Rough figures, taken from calculations and perturbed at random

[approximate r2SCAN] Cu2O [Pn-3m], Cr in interstitial configuration in charge state +1, cuprite, unpaired electrons: 5 (remark: The search reached its limit of time before it had tried every likely hop, so a lower path is likelier than usual; In HSE06, in the smaller cell, the end of a hop relaxed to below the form that HSE06's barrier counts from, so that barrier may be too low by about 0.2 eV): long-range migration barrier (in all three dimensions) = 1.36 eV
[approximate r2SCAN] cubic BN, Ag_int carrying total charge 0, unpaired electrons: 1: long-range migration barrier (in all three dimensions) = 3.18 eV
[approximate r2SCAN] LaAlO3 [R-3c], P on interstitial sites, q = +5, rhombohedral (remark: r2SCAN's barrier changed by +0.54 eV from the smaller supercell to the larger, so it may not be converged in the cell's size): migration barrier (in all three dimensions) = 1.74 eV
[approximate r2SCAN] ZnS [F-43m], Ni hopping via vacancies, zinc-blende, on Zn's site, paired with a vacancy of Zn, charge -2, unpaired electrons: 2: migration enthalpy (in all three dimensions) = 0.77 eV
[approximate r2SCAN] InGaZnO4 [P2/m], Sn migration by the interstitial mechanism, ordered crystalline, charge +4 (remark: In r2SCAN a form with the displaced host atom further from the guest, or the host further rearranged, lies up to 0.9 eV below the lowest compact form): migration barrier (along [0 1 0]) = 1.46 eV
[approximate HSE06] TiO2 [I41/amd], vacancy-assisted La on Ti sites (with V_Ti) in charge state -5, anatase: migration enthalpy (along [1 0 0]) = 2.3 eV
[approximate r2SCAN] Ru, Mn substituting Ru and migrating via a Ru vacancy, hcp: diffusion barrier (in all three dimensions) = 2.4 eV
[approximate r2SCAN] Ge [Fd-3m], interstitial Cu diffusion, diamond-cubic, charge +1 (remark: The lowest form's or the saddle's largest moves, in the smaller cell and then in HSE06, add up to over 0.8 Å, so HSE06's value is less sure): migration enthalpy (in all three dimensions) = 0.51 eV
[approximate HSE06] AlN [P63mc], Al-site Ga with an adjacent Al vacancy [-3], wurtzite: migration barrier (within the (0 0 1) plane) = 1.82 eV
[approximate r2SCAN] MgO [Fm-3m], Zn hopping via vacancies, rock-salt, on Mg's site, paired with a vacancy of Mg, charge -2 (remark: 1 of the search's elastic bands or relaxations gave no result, which could hide a lower path): long-range migration barrier (in all three dimensions) = 1.96 eV
[approximate r2SCAN] C [Fd-3m], S migration by the vacancy mechanism, diamond-cubic, on C's site, paired with a vacancy of C, charge 0 (remark: The program warned of excitonic_instability at the lowest form or on the highest hop, so an electronic state may not be the lowest): migration enthalpy (in all three dimensions) = 8.35 eV
[approximate r2SCAN] ZnTe, mobile interstitial Ge [+2], zinc-blende: hopping barrier for long-range diffusion (in all three dimensions) = 1.35 eV
[approximate r2SCAN] wurtzite BeO, N(i) in the -1 charge state: energy barrier for diffusion (excluding formation) (in all three dimensions) = 1.16 eV
[approximate r2SCAN] zinc-blende InP, Ga on the In site paired with a In vacancy in the -3 charge state: long-range migration barrier (in all three dimensions) = 2.24 eV
[approximate r2SCAN] SiC, Be(i), q = +2, 3C: kinetic barrier to long-range diffusion (in all three dimensions) = 3.1 eV
[approximate r2SCAN] wurtzite ZnO, +1 state of interstitially diffusing Li: migration barrier (along [0 0 1]) = 0.59 eV
[approximate r2SCAN] SiGe [F-43m], interstitial F diffusion, ordered zinc-blende, charge -1: kinetic barrier to long-range diffusion (in all three dimensions) = 0.9 eV
[approximate r2SCAN] InGaAs2 [P-4m2], hafnium migration by the interstitial mechanism, ordered zinc-blende, charge +2: kinetic barrier to long-range diffusion (within the (0 0 1) plane) = 1.2 eV
[approximate HSE06] MoS2 [P63/mmc], migration of interstitial Br, bulk 2H, charge -1 (remark: r2SCAN's barrier changed by -0.31 eV from the smaller supercell to the larger, so it may not be converged in the cell's size): hopping barrier for long-range diffusion (within the (0 0 1) plane) = 0.6 eV
[approximate r2SCAN] Nb, W_Nb-V_Nb pair, bcc: migration barrier (in all three dimensions) = 0.91 eV
[approximate r2SCAN] YOF, Ta_i, q = +2, rhombohedral, unpaired electrons: 1 (remark: In r2SCAN the search met a form with two or more host atoms on other elements' sites, 2.2 eV under the path's top): activation energy for migration (within the (0 0 1) plane) = 4.27 eV
[approximate r2SCAN] Ni, Ge_Ni-V_Ni pair, fcc: activation energy for migration (in all three dimensions) = 1.15 eV
[approximate r2SCAN] GaAs [F-43m], interstitial Ru atoms, q = 0, zinc-blende, unpaired electrons: 2 (remark: The search reached its limit of time before it had tried every likely hop, so a lower path is likelier than usual): migration energy (in all three dimensions) = 1.19 eV
[approximate HSE06] HfSiO4 [I41/amd], S_O–V_O complex carrying total charge +2, zircon-type: migration energy (in all three dimensions) = 2.37 eV
[approximate HSE06] SrTiO3, interstitial Ag atoms, q = +1, tetragonal: migration barrier (in all three dimensions) = 1.61 eV
[approximate r2SCAN] CdTe [F-43m], interstitial S atoms carrying total charge 0, zinc-blende (remark: The final single points moved r2SCAN's barrier by +0.14 eV, so it depends on the k-points, or on which electronic state a run finds): migration enthalpy (in all three dimensions) = 0.72 eV
[approximate HSE06] zinc-blende AlAs, +1 state of Br(i): migration barrier (in all three dimensions) = 1.07 eV
[approximate r2SCAN] Sc2O3 [Ia-3], substitutional F on the O sublattice diffusing with a O vacancy with charge +1, bixbyite (remark: At the highest saddle the closed shell isn't the lowest electronic state): energy barrier for diffusion (excluding formation) (in all three dimensions) = 2.58 eV
[approximate r2SCAN] ZrO2, diffusing Si interstitials with charge +4, tetragonal (remark: The lowest form's or the saddle's largest moves, in the smaller cell and then in HSE06, add up to over 0.8 Å, so HSE06's value is less sure): rate-limiting migration barrier (in all three dimensions) = 2.13 eV
[approximate HSE06] orthorhombic Si2N2O, mobile interstitial Fe, q = 0, unpaired electrons: 2: migration barrier (along [0 0 1]) = 0.2 eV
[approximate r2SCAN] In2O3 [Ia-3], interstitial Fe atom, q = +3, bixbyite, unpaired electrons: 5: activation energy for migration (in all three dimensions) = 1.57 eV
[approximate r2SCAN] hexagonal La2O3, interstitial Ni atoms carrying total charge 0: migration barrier (within the (0 0 1) plane) = 0.59 eV